Approximate values from a learned model for known or invented materials

In2MoHfO6 (space group P1, No. 1), T/K = 300; ML-r2SCAN+U; isotope-pure lattice thermal conductivity (LTC) 3.3 W m⁻¹ K⁻¹
Y3Hf2Zn2In3N10 (space group C2/m); ML-DFT-r2SCAN; direction-averaged phonon thermal conductivity of the isotopically pure crystal at 300 K from the Boltzmann transport equation with r2SCAN 5.5 W m⁻¹ K⁻¹
Cu2CdSnTeS3 (space group Cm, No. 8), T/K = 300; ML-DFT-r2SCAN; isotope-pure lattice thermal conductivity (LTC) 4.4 W m⁻¹ K⁻¹
Ba2LaTaO6 (space group C2/m, No. 12), T/K = 300; ML-DFT-r2SCAN; isotope-pure lattice thermal conductivity (LTC) 1.38 W m⁻¹ K⁻¹
Sm3BeCrS7 (space group P63); ML-DFT-r2SCAN; direction-averaged phonon thermal conductivity of the isotopically pure crystal at 300 K from the Boltzmann transport equation with r2SCAN 2.51 W m⁻¹ K⁻¹
La2Hf2O7 (space group Pc, No. 7), T/K = 300; ML-DFT-r2SCAN; isotope-pure lattice thermal conductivity (LTC) 1.81 W m⁻¹ K⁻¹
LiCaMgSiN3 (space group C2/m, No. 12); ML-DFT-r2SCAN; direction-averaged phonon thermal conductivity of the isotopically pure crystal at 300 K from the Boltzmann transport equation with r2SCAN 5.1 W m⁻¹ K⁻¹
Li5ReO6 (space group C2/m, No. 12), T/K = 300; ML-DFT-r2SCAN; isotope-pure lattice thermal conductivity (LTC) 3.7 W m⁻¹ K⁻¹
Na2S3 (space group C2); ML-r2SCAN+rVV10; direction-averaged phonon thermal conductivity of the isotopically pure crystal at 300 K from the Boltzmann transport equation with r2SCAN 1.15 W m⁻¹ K⁻¹
MgHgSn2P4 (space group I-42m, No. 121); ML-r2SCAN+rVV10; direction-averaged phonon thermal conductivity of the isotopically pure crystal at 300 K from the Boltzmann transport equation with r2SCAN 5.6 W m⁻¹ K⁻¹
CrI3 (space group C2/m, No. 12), T/K = 300; ML-r2SCAN+U+rVV10; isotope-pure lattice thermal conductivity (LTC) 2.62 W m⁻¹ K⁻¹
SrHf4MgO10 (space group Cmcm, No. 63), T/K = 300; ML-DFT-r2SCAN; isotope-pure lattice thermal conductivity (LTC) 4.0 W m⁻¹ K⁻¹
ErSi3O (space group P-3m1); ML-r2SCAN+rVV10; direction-averaged phonon thermal conductivity of the isotopically pure crystal at 300 K from the Boltzmann transport equation with r2SCAN 18.4 W m⁻¹ K⁻¹
Hf3Ni3Bi4 (space group I-43d, No. 220); ML-r2SCAN+rVV10; direction-averaged phonon thermal conductivity of the isotopically pure crystal at 300 K from the Boltzmann transport equation with r2SCAN 2.55 W m⁻¹ K⁻¹
SrZn3Cd6Te8S2 (space group P-43m, No. 215), T/K = 300; ML-r2SCAN+rVV10; isotope-pure lattice thermal conductivity (LTC) 1.66 W m⁻¹ K⁻¹
KMg6Ag2Sb3Cl6 (space group P-1, No. 2), temperature: 300; ML-r2SCAN+rVV10; direction-averaged phonon thermal conductivity of the isotopically pure crystal at 300 K from the Boltzmann transport equation with r2SCAN 0.78 W m⁻¹ K⁻¹
Y3Sc3Se2SO6 (space group P2_1/m, No. 11), T/K = 300; ML-DFT-r2SCAN; isotope-pure lattice thermal conductivity (LTC) 5.4 W m⁻¹ K⁻¹
Na2MgHfSe4 (space group Cm, No. 8); ML-DFT-r2SCAN; direction-averaged phonon thermal conductivity of the isotopically pure crystal at 300 K from the Boltzmann transport equation with r2SCAN 1.45 W m⁻¹ K⁻¹
Ag4ZnFeGe2Te8 (space group Amm2, No. 38), T/K = 300; ML-DFT-r2SCAN; isotope-pure lattice thermal conductivity (LTC) 1.19 W m⁻¹ K⁻¹
AlWO3(OH)3 (space group P6_3, No. 173), T/K = 300; ML-r2SCAN+rVV10; isotope-pure lattice thermal conductivity (LTC) 4.7 W m⁻¹ K⁻¹
Rb5Be2Sn2BO3F10 (space group P-1, No. 2), T/K = 300; ML-DFT-r2SCAN; isotope-pure lattice thermal conductivity (LTC) 0.62 W m⁻¹ K⁻¹
KTlCaCl6 (space group P-31c, No. 163), T/K = 300; ML-r2SCAN+rVV10; isotope-pure lattice thermal conductivity (LTC) 0.70 W m⁻¹ K⁻¹
BaGeS3 (space group R-3), at 300 K; ML-DFT-r2SCAN; isotope-pure lattice thermal conductivity (LTC) 1.00 W m⁻¹ K⁻¹
KRb14CaSn7Sb15 (space group Ibam, No. 72); ML-r2SCAN+rVV10; direction-averaged phonon thermal conductivity of the isotopically pure crystal at 300 K from the Boltzmann transport equation with r2SCAN 0.300 W m⁻¹ K⁻¹
Cr3SnWSe6S5 (space group P-1), at 300 K; ML-r2SCAN+rVV10; isotope-pure lattice thermal conductivity (LTC) 17.2 W m⁻¹ K⁻¹
BaMgSnSb2 (space group Cmc2_1, No. 36), T/K = 300; ML-r2SCAN+rVV10; isotope-pure lattice thermal conductivity (LTC) 1.14 W m⁻¹ K⁻¹
AlMnGaO5 (space group Pbam, No. 55), T/K = 300; ML-r2SCAN+U; isotope-pure lattice thermal conductivity (LTC) 17.5 W m⁻¹ K⁻¹
Sr3CaS4 (space group Cmmm, No. 65), T/K = 300; ML-DFT-r2SCAN; isotope-pure lattice thermal conductivity (LTC) 8.6 W m⁻¹ K⁻¹
In7GaP8 (space group F-43m, No. 216); ML-r2SCAN+rVV10; direction-averaged phonon thermal conductivity of the isotopically pure crystal at 300 K from the Boltzmann transport equation with r2SCAN 44 W m⁻¹ K⁻¹
Ta4Ti2Tl3Cu9S15 (space group P1, No. 1); ML-DFT-r2SCAN; direction-averaged phonon thermal conductivity of the isotopically pure crystal at 300 K from the Boltzmann transport equation with r2SCAN 0.48 W m⁻¹ K⁻¹
Dy2TeSe2 (space group Immm, No. 71), temperature: 300; ML-r2SCAN+rVV10; direction-averaged phonon thermal conductivity of the isotopically pure crystal at 300 K from the Boltzmann transport equation with r2SCAN 4.1 W m⁻¹ K⁻¹
Ba9SrCa7O19 (space group Cm, No. 8), T/K = 300; ML-DFT-r2SCAN; isotope-pure lattice thermal conductivity (LTC) 1.84 W m⁻¹ K⁻¹